Q: What does ML-r2SCAN+U shifted to the HSE06 gap give for rhombohedral Gd₂SeF₄ (space group R3̄m, No. 166)?
A: The estimated offset of the absorption onset above the band gap is 0.063 eV.